Approximate values: calculated results with some random noise added.

The approximate r2SCAN solute-vacancy binding energy (positive if they attract) for diffusion of the Nb$_{\mathrm{Ni}}$-V$_{\mathrm{Ni}}$ complex in fcc nickel is 0.19 eV.
The solute-vacancy binding energy (positive if they attract) for diffusion of the Nb$_{\mathrm{Cu}}$-V$_{\mathrm{Cu}}$ complex in fcc copper, according to approximate r2SCAN, is about 0.11 eV.
The approximate r2SCAN prediction for the solute-vacancy binding energy (positive if they attract) of diffusion of the Ti$_{\mathrm{Mo}}$-V$_{\mathrm{Mo}}$ complex in bcc molybdenum is about -0.01 eV.
The approximate r2SCAN result for the solute-vacancy binding energy (positive if they attract) of Pd migration by the vacancy mechanism in Rh (Fm-3m, fcc, on Rh's site, paired with a vacancy of Rh) is about 0.0 eV.
Using approximate r2SCAN, we find that the solute-vacancy binding energy (positive if they attract) for diffusion of the Au$_{\mathrm{Pt}}$-V$_{\mathrm{Pt}}$ complex in fcc platinum is 0.1 eV.
The entry for diffusion of the Pt$_{\mathrm{Nb}}$-V$_{\mathrm{Nb}}$ complex in bcc niobium metal records the approximate r2SCAN solute-vacancy binding energy (positive if they attract) as 0.32 eV.
[approximate r2SCAN] The solute-vacancy binding energy (positive if they attract) for diffusion of the Cu$_{\mathrm{Ag}}$-V$_{\mathrm{Ag}}$ complex in fcc elemental silver is about 0.07 eV.
We consider diffusion of the Ag$_{\mathrm{Nb}}$-V$_{\mathrm{Nb}}$ complex in bcc niobium metal, for which the approximate r2SCAN solute-vacancy binding energy (positive if they attract) is 0.3 eV.
If you need the solute-vacancy binding energy (positive if they attract) for diffusion of the Al$_{\mathrm{Ru}}$-V$_{\mathrm{Ru}}$ complex in hcp ruthenium metal, approximate r2SCAN gives about 0.3 eV.
For diffusion of the Pt$_{\mathrm{Cu}}$-V$_{\mathrm{Cu}}$ complex in fcc copper, the approximate r2SCAN solute-vacancy binding energy (positive if they attract) is about 0.1 eV.
Approximate r2SCAN puts the solute-vacancy binding energy (positive if they attract) for diffusion of the Mg$_{\mathrm{Ru}}$-V$_{\mathrm{Ru}}$ complex in hcp ruthenium metal at about 0.3 eV.
